Surrogate-model predictions

HfSiO4 (I4_1/amd), La–P complex (La_Hf–P_Hf); ML-DFT-HSE06; pair binding energy (La_Hf[1-] + P_Hf[1-] -> (La_Hf-P_Hf)[2-], energy released on pairing) 0.1 eV
CuAu-I ordered InGaAs2 (P-4m2), Cl–Si complex (Cl_As–Si_In), an ordered alloy; ML-estimated DFT-HSE06; pair binding energy (Cl_As[2+] + Si_In[1+] -> (Cl_As-Si_In)[3+], energy released on pairing) -0.7 eV
cubic diamond (C), Mg–O complex (Mg_C–O_i); surrogate DFT-HSE06; pair binding energy (Mg_C[1-] + O_i[0] -> (Mg_C-O_i)[1-], energy released on pairing) 2.94 eV
zinc-blende SiGe (F-43m), vacancy of Si next to interstitial Cu, an ordered alloy; ML-DFT-HSE06; pair binding energy (V_Si[2-] + Cu_i[1+] -> (V_Si-Cu_i)[1-], energy released on pairing) 1.75 eV